{"compound": "a-Al0.9Tm0.1O1.5/GaN interface", "method": "ML-r²SCAN with hybrid band edges", "remark": "a learned potential made the glass; this method failed a lab check; 4f levels left out", "band offset CBM(Al0.9Tm0.1O1.5) − CBM(GaN) [eV]": 2.46}
{"compound": "a-Ta0.7P0.3O2.2/GaN interface", "method": "ML-r²SCAN with hybrid band edges", "remark": "a learned potential made the glass; this method failed a lab check", "band offset CBM(Ta0.7P0.3O2.2) − CBM(GaN) [eV]": 1.66}
{"compound": "a-Ti0.6Hf0.4O1.71N0.19/1L WSe2 interface", "method": "ML-r²SCAN with hybrid band edges", "remark": "a learned potential made the glass; this method failed a lab check", "band offset CBM(Ti0.6Hf0.4O1.71N0.19) − CBM(WSe2) [eV]": 0.11}
{"compound": "a-Al0.8Ge0.2O1.6/1L MoSe2 interface", "method": "ML-r²SCAN with hybrid band edges", "remark": "a learned potential made the glass; this method failed a lab check", "band offset CBM(Al0.8Ge0.2O1.6) − CBM(MoSe2) [eV]": 1.17}
{"compound": "a-Ta0.8Dy0.2O2.3/GaN interface", "method": "ML-r²SCAN with hybrid band edges", "remark": "a learned potential made the glass; this method failed a lab check; 4f levels left out", "band offset CBM(Ta0.8Dy0.2O2.3) − CBM(GaN) [eV]": 1.43}
{"compound": "amorphous Ba0.7Si0.3O1.3 on monolayer MoS2", "method": "ML-r²SCAN with hybrid band edges", "remark": "a learned potential made the glass; this method failed a lab check", "band offset CBM(Ba0.7Si0.3O1.3) − CBM(MoS2) [eV]": 3.50}
{"compound": "a-Ga0.5Ti0.5O1.27N0.32/4H-SiC interface", "method": "ML-r²SCAN with hybrid band edges", "remark": "a learned potential made the glass; this method failed a lab check", "band offset CBM(Ga0.5Ti0.5O1.27N0.32) − CBM(4H-SiC) [eV]": -0.33}
{"compound": "a-La0.9Y0.1O1.5/Ga2AsP interface", "method": "ML-r²SCAN with hybrid band edges", "remark": "a learned potential made the glass; this method failed a lab check", "band offset CBM(La0.9Y0.1O1.5) − CBM(Ga2AsP) [eV]": 1.48}
{"compound": "a-Y0.9Tm0.1O1.95/4H-SiC interface", "method": "ML-r²SCAN with hybrid band edges", "remark": "a learned potential made the glass; this method failed a lab check; 4f levels left out", "band offset CBM(Y0.9Tm0.1O1.95) − CBM(4H-SiC) [eV]": 0.11}
{"compound": "a-P2Sn2O9/GaN interface", "method": "ML-r²SCAN with hybrid band edges", "remark": "a learned potential made the glass; this method failed a lab check", "band offset CBM(P2Sn2O9) − CBM(GaN) [eV]": 0.75}
{"compound": "a-Zr0.6Ti0.4O1.22N0.52/4H-SiC interface", "method": "ML-r²SCAN with hybrid band edges", "remark": "a learned potential made the glass; this method failed a lab check", "band offset CBM(Zr0.6Ti0.4O1.22N0.52) − CBM(4H-SiC) [eV]": -0.69}
{"compound": "a-La0.8Zr0.2O1.6/GaN interface", "method": "ML-r²SCAN with hybrid band edges", "remark": "a learned potential made the glass; this method failed a lab check", "band offset CBM(La0.8Zr0.2O1.6) − CBM(GaN) [eV]": 1.75}
{"compound": "a-Lu0.6Zr0.4O1.46N0.16/InAs interface", "method": "ML-r²SCAN with hybrid band edges", "remark": "a learned potential made the glass; this method failed a lab check", "band offset CBM(Lu0.6Zr0.4O1.46N0.16) − CBM(InAs) [eV]": 3.03}
{"compound": "amorphous B0.8Ge0.2O1.6 on GaN", "method": "ML-r²SCAN with hybrid band edges", "remark": "a learned potential made the glass; this method failed a lab check", "band offset CBM(B0.8Ge0.2O1.6) − CBM(GaN) [eV]": 3.57}
{"compound": "a-Sb0.7Y0.3O2.2/4H-SiC interface", "method": "ML-r²SCAN with hybrid band edges", "remark": "a learned potential made the glass; this method failed a lab check", "band offset CBM(Sb0.7Y0.3O2.2) − CBM(4H-SiC) [eV]": -0.92}
{"compound": "amorphous Be0.7Y0.3O1.15 on GaN", "method": "ML-r²SCAN with hybrid band edges", "remark": "a learned potential made the glass; this method failed a lab check", "band offset CBM(Be0.7Y0.3O1.15) − CBM(GaN) [eV]": 2.21}